ML estimates for possibly hypothetical materials (not calculations)

ML-DFT (r2SCAN) run on tetragonal GaCu3 [I4/mmm], (001) surface finished: workfunction = 4.45 eV
ML-DFT-PBEsol run on CaTi2Sn4Te5Se5 [Cmcm] finished: ΔE_f = -0.65 eV atom⁻¹